Within ML-HSE06, AlSbSr2Te5 [Cmc2_1, No. 36] is found to have a predicted band gap of 1.49 eV.

BrCdS2Sb(0001) surface [R-3m, No. 166] was studied in ML-r2SCAN, where its surface energy equals 0.08 J/m².

Within ML-r2SCAN, Ni5PuSi2 [Immm, No. 71] is found to have a plasma frequency of 2.27 eV.

Within ML-r²SCAN with HSE06 band edges, F on O's site in Bi2Si3O9 [P63/m] (remark: further charges may be stable) is found to have a transition level above valence band (0/-1) of 4.37 eV.

Within ML-r²SCAN+rVV10 with HSE06 band edges, Cu3Au(111) on BeO(11−20) (wurtzite structure) is found to have an electron barrier of 5.30 eV.

Within ML-r2SCAN, selenium in hexagonal close-packed cobalt at 800 K is found to have a free energy of segregation to grain boundaries of -0.70 eV.

Li on the Zn site (Li(Zn)) in AsOSmZn [P4/nmm, No. 129] was studied in ML-DD-RSH-CAM (remark: further charges may be stable; 4f levels left out), where its transition level above valence band (0/-1) equals 0.00 eV.

Within ML-r²SCAN+D4, Ag5Cl6Li(001) surface [C2/m, No. 12] is found to have an ionization energy of 6.20 eV.

Cr on the Sn site (Cr(Sn)) in wurtz-kesterite Ag2CdS4Sn was studied in ML-DD-RSH-CAM (remark: further charges may be stable), where its transition level above valence band (0/-1) equals 1.10 eV.

Within ML-HSE06, BaSe4SnSr [Ama2, No. 40] is found to have an electronic permittivity of 5.30.

the Ca(111) (Fm-3m)/TeO3(0001) (R-3c) interface, coincidence cell 2 was studied in ML-r²SCAN+rVV10 with HSE06 band edges (remark: this method failed a lab check), where its electron barrier equals -0.16 eV.

Within ML-HSE06 + SOC, a MgSSe (Se content 37.5%)/MgSSe (Se content 18.75%) heterostructure, coherently strained to (001)-oriented InAs (remark: this method failed a lab check) is found to have a hole barrier from the first layer into the second of 0.08 eV.

W3Ru on amorphous Al2O3 with 7 O/nm² between them was studied in ML-r2SCAN (remark: a learned potential made the glass; this method failed a lab check), where its effective work function equals 4.99 eV.

Within ML-r²SCAN with HSE06's shift, a-In25Se75 (remark: a learned potential made the glass; this method failed a lab check) is found to have a predicted Tauc gap of 1.29 eV.

the largely disordered Tc3Ca–a-Al2O3 interface, with 7 interfacial O atoms per nm² was studied in ML-r2SCAN (remark: a learned potential made the glass; this method failed a lab check), where its effective work function equals 3.68 eV.

Rb2YAlCO2 [R3m] was studied in ML-r2SCAN, where its bulk modulus equals 67 GPa.

Ca6FeGa [P6/mmm, No. 191] was studied in ML-r2SCAN, where its predicted band gap equals 0.00 eV.

Within ML-HSE06, AcIn3O9Y2 [Pnma, No. 62] is found to have a predicted band gap of 3.90 eV.

Within ML-r2SCAN, Co2HfSi2 [I4/mmm, No. 139] is found to have a formation energy of -0.71 eV per atom.

Within ML-r²SCAN with hybrid band edges, the interface between a-Be0.5Si0.5O1.09N0.27 and 4H-SiC (remark: a learned potential made the glass; this method failed a lab check) is found to have an electron barrier of 2.32 eV.

Within ML-r²SCAN+rVV10, NbFeTe2 (2L) (remark: this method failed a lab check) is found to have a work of separation of 0.356 J/m².

Within ML-r2SCAN, Ba13Ga5Rh7N8 [Cmc21] is found to have a plasma frequency of 1.90 eV.

the W impurity in Al at T = 850 K was studied in ML-r2SCAN, where its free energy of segregation to grain boundaries equals -0.35 eV.

a Cr3Ge contact on 6H-SiC(0001) was studied in ML-r2SCAN, where its interface energy equals 2.49 J/m².

PdTeY2 [R3m, No. 160] was studied in ML-r²SCAN+rVV10, where its predicted band gap equals 0.00 eV.

Within ML-LDA, YTe (yttrium monotelluride) [Pm-3m, No. 221] is found to have a predicted band gap of 0.00 eV.

LaPO4 (lanthanum phosphate) [P4/nbm, No. 125] was studied in ML-r2SCAN (remark: without LO-TO splitting), where its highest zone-center phonon equals 1062 cm⁻¹.

Within ML-r²SCAN with HSE06 band edges, W on the Ta site (W(Ta)) in BaF7Ta [Pa-3, No. 205] (growth conditions giving the lowest defect formation energy) (remark: further charges may be stable) is found to have a formation energy with Fermi level in mid gap of -0.76 eV.

CaMgZn [P-6m2, No. 187] was studied in ML-r2SCAN, where its formation energy equals -0.15 eV per atom.

Within an ML model of a learned potential, a-As34Ge9Si12S34Se11 is found to have a density of 3.16 g/cm³.

Within ML-HSE06, Li9Nd3P2Sb6Zr4 [P-3m1, No. 164] (remark: 4f levels left out) is found to have a predicted band gap of 0.00 eV.

Within ML-r2SCAN, Mg4Ru2O9 [P-3c1] is found to have an electron effective mass of 6.6 electron masses.